| compound | space group | theory | predicted band gap [eV] |
|---|---|---|---|
| BaSnAsP | R3m, no. 160 | ML-DFT (r2SCAN) | 0.0 |
| LiFeZrO4 | Pc, no. 7 | ML-r²SCAN+U | 2.6 |
| SrAcGa3O7 | Cmm2, no. 35 | ML-DFT (r2SCAN) | 3.9 |
| Ca2Rh3PtSb4 | P-4m2, no. 115 | ML-DFT (r2SCAN) | 0.0 |